Estimates, from a fitted model

For each compound: ML-estimated band gap energy [eV]; ML-estimated bulk modulus [GPa]
CuCr0.75V0.25O2 = 2.6 150
Ag4CdI6 = 2.7 17.8
LiBe0.05Cd0.95PS4 = 3.3 34.2
Cs0.75K0.25SmSnSe4 = 1.9 20.5
Ge0.72Sn0.28S = 1.4 36.8
Bi1.98Ga0.02Te3 = 0.21 34.0
Hf0.2Ti0.8Se2 = 0.09 40.0
PCuAl2S4 = 2.6 69
FeNb2NO5 = 1.4 159
CsPbBr2.5Cl0.5 [Pnma] = 2.5 15.8
Mg2V4Te3O18 = 2.6 62
GaFe0.95Bi0.05O3 = 2.3 206
NiBi2SO7 = 3.0 75
Rb3Gd4Cd3As3S15 = 2.5 33.9
LuO3 = 4.1 124
Ba2GaSbS5 = 2.6 38.2
HoCo0.046Ni0.874Sb = 0.21 98
In2C2.9S0.1N6 = 3.4 61
Sr2SnO3F2 = 4.3 89
CaZnBaP2 = 1.4 51
BaNd2Se4 = 2.2 54
Sb2Se0.5S2.5 = 1.5 28.4
Rb2Zn6Pb2S9 = 2.5 36.8
SrMgSiS4 = 4.1 44.6
Be3SnC7B6 = 1.6 151
Ga6Te9.8Ag0.2Pb = 1.0 29.5
Cs2HgTe2(H2O)2 = 1.9 14.6
ZnSeTe = 1.3 54
La2Se7Sn2 = 0.9 52
Cs2AgBi0.4Sb0.6Br6 = 2.1 22.8
LuHSe2 = 2.4 36.9
Cu2ZnSn0.63Si0.37S4 = 1.9 79